Every entry in this file is a machine-learned estimate of what the listed functional would return, not a calculated or measured result. Some random noise has been added.

When the sodium interstitial at the interface that SiGe(100) forms with Y2O3 (remark: an idealized interface; a learned potential made the glass) is treated with ML-estimated r2SCAN meta-GGA, the interface segregation energy (referenced to the dopant inside the semiconductor, negative if the best interface site attracts it) is -2.5 eV.
We report the ML-estimated HSE06 hybrid DFT interstitial trapping energy (energy before capture minus energy after, neutral charge states throughout) for an interstitial silver atom held at a vacant site bordered by two P in substitutional positions in diamond-cubic Ge (No. 227) as about 3.7 eV.
For the work of separation (relaxed separated slabs minus the joined interface, per unit area, with the impurity on its preferred side) of Pt(111) bonded to O-terminated PtCoO2(0001) with hydrogen at 8.3 atoms per nm² in between (remark: this method has passed no lab check, and failed one on pairs that react), ML-estimated r2SCAN+rVV10 yields 1.37 J m-2.
ML-estimated HSE06 hybrid DFT puts the binding energy of the complex (neutral pair from neutral constituents, energy cost of separating the pair) for the (Ca<sub>Ge</sub> + Zr<sub>Si</sub>) complex in zinc-blende Si<sub>0.5</sub>Ge<sub>0.5</sub> (F-43m, an ordered alloy) at 3.0 eV.
For the Se4V complex in diamond cubic Si (Fd-3m, cubic), the vacancy-dopant cluster binding energy (amount by which the neutral cluster lies below all its isolated neutral parts) at the ML-estimated HSE06 hybrid DFT level of theory is 10.4 eV.
The ML-estimated r2SCAN meta-GGA value of the minimum segregation energy (interface minus semiconductor interior, at the most favourable site) for an extra zinc atom between lattice sites at the boundary between Si(110) and a film of ZrSi (remark: an idealized interface) is -1.7 eV.
The ML-estimated HSE06 hybrid DFT data give the binding energy (positive if they attract) (between neutral defects) for interstitial B next to interstitial W in α-Al2O3 (R-3c) as about 3.14 eV.
The short answer is that the ML-estimated HSE06 hybrid DFT binding energy (positive if they attract) (between neutral defects) for the F_Si-Ta_Si complex in zinc blende SiGe (an ordered alloy) is 1.9 eV.
The relaxed film-substrate work of separation obtained with ML-estimated r2SCAN+rVV10 for the Ag(001)/Mo2N(001) interface after the addition of a sheet density of 4.2e14 oxygen atoms per cm² (remark: this method has passed no lab check, and failed one on pairs that react) is 1.2 J m-2.
The short answer is that the ML-estimated HSE06 hybrid DFT binding energy (energy cost of separating the pair) for neutral pair from neutral constituents for Pd incorporated on the Mg sublattice next to B at an interstitial site (Pd_Mg–Bᵢ) in MgO (Fm3̄m, cubic) is about 3.47 eV.
Within the ML-estimated r2SCAN meta-GGA approximation, the relaxed work of separation for NiAl(110) in contact with WSi-terminated W5Si3(110) across an interface containing an amount of chromium equivalent to 0.17 ML (remark: not checked against measurements) takes the value 2.8 J m-2.
For the pairing energy (neutral defects, > 0 is attractive) of Cuᵢ-Zr_Ge in Ge, ML-estimated HSE06 hybrid DFT yields 2.5 eV.
In this work, the relaxed work of separation for a layer of Rh(111) on a substrate of α-cristobalite-structured SiO2(111) with boron at an areal density of 8.6 nm^-2 sandwiched between them (remark: this method failed a lab check: a work of adhesion's change between two substrates) at the ML-estimated r2SCAN+rVV10 level is about 1.2 J m-2.
